Estimates for ideal, clean interfaces

## tetragonal Mn₂Au (110) on top of orthorhombic Si₂CN₄ (100)
surrogate r2SCAN+rVV10 results
remark: this method failed a lab check: work of separation
work of separation: 1.47 J/m²